Within ML-r2SCAN, Rb3PtH5 (P4/mbm, tetragonal) is found to have an average sound velocity of 1.53 km s⁻¹. La3YRu6Os2 (R-3m, rhombohedral) was studied in ML-r2SCAN, where its average sound velocity equals 1.63 km s⁻¹. Ag4Se (I4_1/amd, tetragonal) was studied in ML-r2SCAN+rVV10, where its average sound velocity equals 1.67 km s⁻¹. Within ML-r2SCAN, Ti6VSiN4 (P4mm, tetragonal) is found to have an average sound velocity of 5.55 km s⁻¹. Ga2Al2Te3S (C2, monoclinic) was studied in ML-r2SCAN+rVV10, where its average sound velocity equals 2.42 km s⁻¹. NbRuCoZn (F-43m, cubic) was studied in ML-r2SCAN, where its average sound velocity equals 3.42 km s⁻¹. Within ML-r2SCAN, In2CaPd8 (Cm, monoclinic) is found to have an average sound velocity of 2.25 km s⁻¹. LiSrP3O9 (P-1, triclinic) was studied in ML-r2SCAN, where its average sound velocity equals 3.55 km s⁻¹. Ba3AuAl3Ge2 (P-62m, hexagonal) was studied in ML-r2SCAN, where its average sound velocity equals 2.20 km s⁻¹. Within ML-r2SCAN, Pr3NdNb4Pd16 (R3m, rhombohedral) is found to have an average sound velocity of 2.61 km s⁻¹. BaRhSbO6 (P312) was studied in ML-r2SCAN, where its average sound velocity equals 2.93 km s⁻¹. Within ML-r2SCAN, SrPdZnNi2 (I-4m2, tetragonal) is found to have an average sound velocity of 2.45 km s⁻¹.